Machine-learning estimates, not calculations

wurtzite ZnO (P63mc), Na_Zn-P_Zn pair; estimated HSE06; complex binding energy, Na_Zn(-1) + P_Zn(+1) → Na_Zn–P_Zn(0) 0.81 eV
monoclinic Ga2O3, C_O substitution paired with substitutional Y on the Ga sublattice; ML-estimated HSE06; binding energy (positive if they attract) (Fermi level at mid-gap) -0.36 eV
α-quartz SiO2, As-on-Si substitution and the Li_i defect on neighbouring sites; ML-estimated HSE06; neutral binding energy 4.89 eV
BN (F-43m), Be_B-In_B complex; estimated HSE06; equilibrium binding energy at the valence band's top 1.01 eV
zinc-blende GaAs (F-43m), Zn on Ga's site next to Zr on Ga's site; ML-HSE06; binding energy for Zn_Ga(-1) + Zr_Ga(+1) → Zn_Ga–Zr_Ga(0) 0.32 eV
wurtzite GaN, I substituting for N in the first coordination shell of substitutional Be on the Ga site; surrogate HSE06; equilibrium binding energy at the valence band's top 1.82 eV
rutile SnO2, substitutional S on the O sublattice paired with Si substituting for Sn; estimated HSE06; complex binding energy for total charge +6 1.81 eV
4H-SiC, Cl on C's site next to Sn on Si's site; surrogate HSE06; reaction energy gain for Cl_C(+3) + Sn_Si(0) → Cl_C–Sn_Si(+3) 0.02 eV
zinc-blende ZnTe, single Si atom replacing Zn immediately neighbouring a single Sn atom replacing Zn; ML-estimated HSE06; binding energy for all-neutral constituents 0.35 eV
m-ZrO2, nearest-neighbour configuration of a single Co interstitial and an extra F atom between lattice sites; estimated HSE06; binding energy (attraction positive) for Co_i(+3) + F_i(0) → Co_i–F_i(+3) 0.29 eV
monoclinic HfO2, complex of an In_Hf substitution and an O_i interstitial; ML-predicted HSE06; binding energy (positive if they attract) (between neutral defects) 0.9 eV
2H-AlN, Li interstitial with interstitial Mn as its nearest neighbour; estimated HSE06; association energy for Li_i(+1) + Mn_i(0) → Li_i–Mn_i(+1) 0.38 eV
2H-MoS2, Ba on Mo's site next to C on Mo's site; surrogate HSE06; defect-pair binding energy for Ba_Mo(0) + C_Mo(0) → Ba_Mo–C_Mo(0) 1.97 eV
diamond-cubic Ge, extra N atom between lattice sites adjacent to a single Ti atom replacing Ge; ML-estimated HSE06; binding energy, neutral complex from neutral partners 0.68 eV
hafnon, HfSiO4, single Mg atom replacing Si as a nearest neighbour of substitutional Al on the Hf site; ML-estimated HSE06; stabilization energy of the pair in Al_Hf(+1) + Mg_Si(+1) → Al_Hf–Mg_Si(+2) 1.16 eV